ML estimates for possibly hypothetical materials.

| crystal | space group | case | method | remark | result |
|---|---|---|---|---|---|
| Hf3Sb/amorphous HfO2 stack | - | - | ML-r2SCAN meta-GGA | a learned potential made the glass | unrelaxed work of adhesion 2.59 J/m^2 |
| In2AsP(001) covered by HfNi2Si2 | - | - | ML-r2SCAN with HSE06 band edges | this method failed a lab check | Schottky barrier Φn 0.03 eV |
| Pb5Tc2O12 | Cmcm | - | ML-r2SCAN meta-GGA | - | electron band mass 3.1 m_0 |
| O-terminated diamond(001) covered by Sn | - | - | ML-r2SCAN with HSE06 band edges | this method failed a lab check | Schottky barrier Φn 3.59 eV |
| rhombohedral La3O3Se | R-3, #148 | - | ML-r2SCAN meta-GGA | - | bulk modulus B 87 GPa |
| monoclinic MnVAs2O7 | C2, #5 | - | ML-r2SCAN+U | without LO-TO splitting | highest optical phonon frequency at Γ 882 cm^-1 |
| MnLa | R-3m | (0001) surface | ML-r2SCAN meta-GGA | - | work function Φ 2.85 eV |
| Na2O | P-3m1 | (11-22) surface | ML-r2SCAN+rVV10 | - | ionization energy 2.83 eV |
| In0.0625Al0.9375As/AlAs on GaAs(110) | - | - | ML-HSE06+SOC | this method failed a lab check | band offset CBM(AlAs) − CBM(In0.0625Al0.9375As) -0.02 eV |
| amorphous Si0.75Sr0.25O1.384N0.244 | - | - | ML-r2SCAN meta-GGA | a learned potential made the glass | total dielectric constant (electronic + ionic) 7.24 |
| tetragonal Na3CaH5 | I4/mcm, #140 | - | ML-r2SCAN meta-GGA | - | low-frequency dielectric constant 10.0 |
| tetragonal Sr5Au2O8 | I4/mmm, #139 | - | ML-r2SCAN meta-GGA | - | ΔEf -2.19 eV/atom |
| CoGa5 | P6/mmm | (0001) surface | ML-r2SCAN+rVV10 | - | work function Φ 4.37 eV |
| amorphous Si13Se74S13 (at.%) | - | - | ML-r2SCAN meta-GGA | a learned potential made the glass | total dielectric constant (electronic + ionic) 6.66 |
| rhombohedral Na2TlScF6 | R3, #146 | - | ML-r2SCAN+rVV10 | - | predicted E_gap 5.33 eV |
| amorphous (MgO)0.75(Al2O3)0.19(TiO2)0.06 | - | - | ML-r2SCAN meta-GGA | a learned potential made the glass | predicted gap with tail states 3.48 eV |